crystal, symmetry, functional, remark, result
Li3Ag3H5F, Cm, ML-r²SCAN, -, electron effective mass 0.47 m_e
film of P6/mmm LaGa2(10-11) on Fm-3m PbF2(110), -, ML-r2SCAN+rVV10, this method failed a lab check, work of separation 1.20 J/m²
Si0.6875Ge0.3125/Si0.8125Ge0.1875 on Si0.25Ge0.75(001), -, ML-HSE06+SOC, this method failed a lab check, hole barrier from the first layer into the second 0.06 eV
aluminum in ruthenium at 400 K, -, ML-r²SCAN, -, free energy of segregation to grain boundaries -0.37 eV